## Gd6In4O15 (Pccn)
ML-r²SCAN results
effective mass of the electron polaron: 0.58 m₀

## Ca3Ta6O11 (#164)
ML-r2SCAN+rVV10 and r2SCAN results
effective mass of the electron polaron: 1.94 m₀

## Li5Cd2GaGe2O10 (#4)
ML-r²SCAN results
effective mass of the electron polaron: 0.56 m₀

## In2WO6 (#136)
ML-r²SCAN results
effective mass of the electron polaron: 0.98 m₀

## LaYTiO5 (#8)
ML-r²SCAN results
effective mass of the electron polaron: 5.1 m₀

## CaMg2Al2N4 (#8)
ML-r²SCAN results
effective mass of the electron polaron: 0.385 m₀

## Ge(N2H6)F6·H2O (#62)
ML-r2SCAN+rVV10 and r2SCAN results
effective mass of the electron polaron: 1.66 m₀

## Ca2BC2H (#62)
ML-r²SCAN results
effective mass of the electron polaron: 1.49 m₀

## NaBr·H2O (#51)
ML-r²SCAN results
effective mass of the electron polaron: 0.72 m₀

## La3WO6(BO3) (P63)
ML-r²SCAN results
effective mass of the electron polaron: 11.7 m₀

## K4Zr5O12 (#164)
ML-r²SCAN results
effective mass of the electron polaron: 2.38 m₀

## C22H16CuN10O6 (#2)
ML-r2SCAN+rVV10 and r2SCAN results
effective mass of the electron polaron: 7.1 m₀

## CsGa3S2 (#12)
ML-r²SCAN results
effective mass of the electron polaron: 0.45 m₀

## AgMgAlSe3 (Cm)
ML-r2SCAN+rVV10 and r2SCAN results
effective mass of the electron polaron: 0.211 m₀

## arsenopyrite-type RuSbS
ML-r²SCAN results
effective mass of the electron polaron: 1.77 m₀

## Dy(OH)2Cl (#11)
ML-r2SCAN+rVV10 and r2SCAN results
effective mass of the electron polaron: 2.11 m₀